Estimates for ideal, clean interfaces

ML-estimated r²SCAN+rVV10 run on hexagonal PtSn(10-10)/hexagonal LiO(0001) interface (remark: this method failed a lab check: work of separation) finished: ideal work of separation = 1.67 J/m²
ML-estimated r²SCAN+rVV10 run on tetragonal SnO2(100)/trigonal SrMg2Sb2(0001) interface finished: ideal work of separation = 1.25 J/m²